Values estimated by a neural network for known or invented materials (not simulated directly).

With ML-r²SCAN+rVV10, we obtain for a-(Al₀.₇₈Ga₀.₂₂)₂O₃ (remark: a learned potential made the glass) a ΔE_f of -2.94 eV per atom. With ML-r2SCAN, we obtain for iron-hafnium-phosphorus amorphous alloy (64 at.% Fe, 14 at.% Hf and 22 at.% P) (remark: a learned potential made the glass) a ΔE_f of -0.28 eV per atom.